In0.3125Al0.6875As0.375Sb0.625–GaAs1−xPx (x = 0.875) heterointerface on a (001) GaAs substrate
functional: ML-HSE06 + SOC
remark: this method failed a lab check
conduction band lineup (GaAs0.125P0.875 measured from In0.3125Al0.6875As0.375Sb0.625): 0.05 eV

InxGa1−xAs (x = 0.25)–InxGa1−xP (x = 0.375) heterointerface on a (001) InP substrate
functional: ML-HSE06 + SOC
remark: this method failed a lab check
conduction band lineup (In0.375Ga0.625P measured from In0.25Ga0.75As): 0.46 eV

In0.4375Ga0.5625As0.5625P0.4375–ZnxCd1−xS (x = 0.375) heterointerface on a (110) Zn0.4375Mg0.5625S substrate
functional: ML-HSE06 + SOC
remark: this method failed a lab check
conduction band lineup (Zn0.375Cd0.625S measured from In0.4375Ga0.5625As0.5625P0.4375): -0.23 eV

AlxGa1−xAs (x = 0.5)–In0.5Al0.5As0.0625P0.9375 heterointerface on a (001) GaAs substrate
functional: ML-HSE06 + SOC
remark: this method failed a lab check
conduction band lineup (In0.5Al0.5As0.0625P0.9375 measured from Al0.5Ga0.5As): -0.23 eV

InAs1−xPx (x = 0.5)–InxAl1−xAs (x = 0.375) heterointerface on a (001) GaSb substrate
functional: ML-HSE06 + SOC
remark: this method failed a lab check
conduction band lineup (In0.375Al0.625As measured from InAs0.5P0.5): 0.55 eV

InxAl1−xAs (x = 0.4375)–In0.5625Al0.4375As0.875P0.125 heterointerface on a (001) In0.625Al0.375As substrate
functional: ML-HSE06 + SOC
remark: this method failed a lab check
conduction band lineup (In0.5625Al0.4375As0.875P0.125 measured from In0.4375Al0.5625As): -0.12 eV

Si0.1875Ge0.78125Sn0.03125/AlP0.4375Sb0.5625 on GaAs(001)
functional: ML-HSE06 + SOC
remark: this method failed a lab check
conduction band lineup (AlP0.4375Sb0.5625 measured from Si0.1875Ge0.78125Sn0.03125): -0.21 eV

MgS0.25Se0.625Te0.125/In0.5625Ga0.4375As on InP(001)
functional: ML-HSE06 + SOC
remark: this method failed a lab check
conduction band lineup (In0.5625Ga0.4375As measured from MgS0.25Se0.625Te0.125): -1.07 eV

Si0.3125Ge0.6875/Si0.8125Ge0.1875 on Si(110)
functional: ML-HSE06 + SOC
remark: this method failed a lab check
conduction band lineup (Si0.8125Ge0.1875 measured from Si0.3125Ge0.6875): -0.08 eV

In0.6875Ga0.3125As/GaP0.3125Sb0.6875 on InP(001)
functional: ML-HSE06 + SOC
remark: this method failed a lab check
conduction band lineup (GaP0.3125Sb0.6875 measured from In0.6875Ga0.3125As): 0.81 eV

AlAs–CdxMg1−xTe (x = 0.875) heterointerface on a (001) Cd0.8125Mg0.1875Te substrate
functional: ML-HSE06 + SOC
remark: this method failed a lab check
conduction band lineup (Cd0.875Mg0.125Te measured from AlAs): 0.45 eV

Zn0.8125Mg0.1875S0.125Se0.875–AlP heterointerface on a (110) GaSb substrate
functional: ML-HSE06 + SOC
remark: this method failed a lab check
conduction band lineup (AlP measured from Zn0.8125Mg0.1875S0.125Se0.875): 0.05 eV

In0.6875Al0.25Ga0.0625P–In0.9375Al0.0625As0.4375P0.5625 heterointerface on a (001) InP substrate
functional: ML-HSE06 + SOC
remark: this method failed a lab check
conduction band lineup (In0.9375Al0.0625As0.4375P0.5625 measured from In0.6875Al0.25Ga0.0625P): -0.46 eV

GaAs–CdxMg1−xS (x = 0.25) heterointerface on a (110) GaAs substrate
functional: ML-HSE06 + SOC
remark: this method failed a lab check
conduction band lineup (Cd0.25Mg0.75S measured from GaAs): 0.16 eV

GaAs–ZnxCd1−xSe (x = 0.0625) heterointerface on a (001) AlP0.6875Sb0.3125 substrate
functional: ML-HSE06 + SOC
remark: this method failed a lab check
conduction band lineup (Zn0.0625Cd0.9375Se measured from GaAs): -0.53 eV

In0.75Ga0.25As/Si0.78125Ge0.21875 on Ge(110)
functional: ML-HSE06 + SOC
remark: this method failed a lab check
conduction band lineup (Si0.78125Ge0.21875 measured from In0.75Ga0.25As): 0.19 eV

InxGa1−xAs (x = 0.8125)–Zn0.4375Cd0.5625S0.6875Te0.3125 heterointerface on a (001) InP substrate
functional: ML-HSE06 + SOC
remark: this method failed a lab check
conduction band lineup (Zn0.4375Cd0.5625S0.6875Te0.3125 measured from In0.8125Ga0.1875As): 0.51 eV

InAs–Al0.75Ga0.25As0.6875Sb0.3125 heterointerface on a (110) InAs substrate
functional: ML-HSE06 + SOC
remark: this method failed a lab check
conduction band lineup (Al0.75Ga0.25As0.6875Sb0.3125 measured from InAs): 0.90 eV

AlAs1−xSbx (x = 0.125)–In0.8125Al0.125Ga0.0625As heterointerface on a (001) Ge substrate
functional: ML-HSE06 + SOC
remark: this method failed a lab check
conduction band lineup (In0.8125Al0.125Ga0.0625As measured from AlAs0.875Sb0.125): -0.52 eV

InxAl1−xP (x = 0.375)–HgxZn1−xSe (x = 0.0625) heterointerface on a (001) GaAs substrate
functional: ML-HSE06 + SOC
remark: this method failed a lab check
conduction band lineup (Hg0.0625Zn0.9375Se measured from In0.375Al0.625P): -0.16 eV

Al0.5Ga0.5Sb/GaAs0.5625P0.4375 on GaSb(001)
functional: ML-HSE06 + SOC
remark: this method failed a lab check
conduction band lineup (GaAs0.5625P0.4375 measured from Al0.5Ga0.5Sb): -0.92 eV

In0.5Al0.125Ga0.375As–In0.4375Al0.375Ga0.1875As0.5P0.5 heterointerface on a (001) AlSb substrate
functional: ML-HSE06 + SOC
remark: this method failed a lab check
conduction band lineup (In0.4375Al0.375Ga0.1875As0.5P0.5 measured from In0.5Al0.125Ga0.375As): 0.46 eV

InP–AlAs1−xPx (x = 0.375) heterointerface on a (001) Ge substrate
functional: ML-HSE06 + SOC
remark: this method failed a lab check
conduction band lineup (AlAs0.625P0.375 measured from InP): 0.09 eV

ZnSe–InAs1−xPx (x = 0.375) heterointerface on a (110) In0.5625Al0.4375P substrate
functional: ML-HSE06 + SOC
remark: this method failed a lab check
conduction band lineup (InAs0.625P0.375 measured from ZnSe): -0.46 eV

InxGa1−xAs (x = 0.5625)–InxAl1−xP (x = 0.9375) heterointerface on a (110) InAs substrate
functional: ML-HSE06 + SOC
remark: this method failed a lab check
conduction band lineup (In0.9375Al0.0625P measured from In0.5625Ga0.4375As): 0.42 eV

Si1−xGex (x = 0.0625)–Si1−xGex (x = 0.53125) heterointerface on a (001) Si substrate
functional: ML-HSE06 + SOC
remark: this method failed a lab check
conduction band lineup (Si0.46875Ge0.53125 measured from Si0.9375Ge0.0625): 0.17 eV

In0.6875Ga0.3125P/In0.1875Al0.625Ga0.1875P on GaAs(110)
functional: ML-HSE06 + SOC
remark: this method failed a lab check
conduction band lineup (In0.1875Al0.625Ga0.1875P measured from In0.6875Ga0.3125P): 0.07 eV

ZnxCd1−xSe (x = 0.375)–InP heterointerface on a (110) InP substrate
functional: ML-HSE06 + SOC
remark: this method failed a lab check
conduction band lineup (InP measured from Zn0.375Cd0.625Se): 0.13 eV

Al0.5625Ga0.4375P0.875Sb0.125/In0.125Al0.875As on GaAs(001)
functional: ML-HSE06 + SOC
remark: this method failed a lab check
conduction band lineup (In0.125Al0.875As measured from Al0.5625Ga0.4375P0.875Sb0.125): 0.20 eV

HgxCd1−xS (x = 0.4375)–InP heterointerface on a (001) ZnTe substrate
functional: ML-HSE06 + SOC
remark: this method failed a lab check
conduction band lineup (InP measured from Hg0.4375Cd0.5625S): 0.52 eV

AlxGa1−xSb (x = 0.25)–In0.5625Al0.3125Ga0.125As0.75Sb0.25 heterointerface on a (001) GaSb substrate
functional: ML-HSE06 + SOC
remark: this method failed a lab check
conduction band lineup (In0.5625Al0.3125Ga0.125As0.75Sb0.25 measured from Al0.25Ga0.75Sb): -0.65 eV

In0.375Al0.625As0.5625Sb0.4375/InAs0.5625P0.4375 on Ge(110)
functional: ML-HSE06 + SOC
remark: this method failed a lab check
conduction band lineup (InAs0.5625P0.4375 measured from In0.375Al0.625As0.5625Sb0.4375): -0.36 eV